| compound | symmetry | method | minimum principal-axis bare plasma energy ħω_p,min [eV] |
|---|---|---|---|
| YTmZn8Ge4 | Pnma | ML-r2SCAN meta-GGA | 2.04 |
| YNi3Ga4 | P6_3/mmc | ML-r2SCAN meta-GGA | 3.62 |
| As2AgZnBi2 | P-6m2 | ML-r2SCAN meta-GGA | 3.14 |
| Ta4C2SbS | P-6m2 | ML-r2SCAN meta-GGA | 3.89 |
| BaAg2Po9 | R-3m | ML-r2SCAN meta-GGA | 2.50 |
| Zr18Nb4AlGeC4 | P-6m2 | ML-r2SCAN meta-GGA | 1.54 |
| PtRhP | Pnma | ML-r2SCAN meta-GGA | 2.72 |
| Au2Cd5 | C2/c | ML-r2SCAN meta-GGA | 6.21 |
| Pt6SnP | P-3m1 | ML-r2SCAN meta-GGA | 3.08 |
| La5AgIn2 | C222_1 | ML-r2SCAN meta-GGA | 1.69 |
| Sr16Ca6Mg5Zn9 | Cmcm | ML-r2SCAN meta-GGA | 1.51 |
| nickelphosphide (trinickel phosphide) | - | ML-r2SCAN meta-GGA | 2.21 |
| Pd7GaSb2 | I4/mmm | ML-r2SCAN meta-GGA | 4.28 |
| MgGe3Pd3Pt2 | Pm | ML-r2SCAN meta-GGA | 3.67 |
| Y3Pd7Au2 | Cmmm | ML-r2SCAN meta-GGA | 3.31 |
| SrY2Ni4In2 | C2/m | ML-r2SCAN meta-GGA | 2.50 |